Estimated by a model fitted to DFT

ML-estimated r²SCAN+rVV10 gives Pm-3m TmIn3(100) on Pm-3m ThTe(111) a work of interfacial separation of 1.95 J/m2.
ML-estimated r²SCAN+rVV10 predicts that a film of P63/mmc Zr2N2S (0001) on Fm-3m Li3Sb (111) has a work of interfacial separation of 0.9 J/m2.
ML-estimated r²SCAN+rVV10 gives a film of Pm-3m NbRh3 (100) on I-4 Zr3Te (110) a work of interfacial separation of 5.21 J/m2.
ML-estimated r²SCAN+rVV10 gives P63/mmc Cd(0001) on Fd-3m Pd13Te3(111) a work of interfacial separation of 2.68 J/m2.